Machine-learning estimates, not calculations

monoclinic HfO2, complex of a B atom occupying a Hf site and a Co interstitial; ML-HSE06; binding energy of the neutral pair 4.73 eV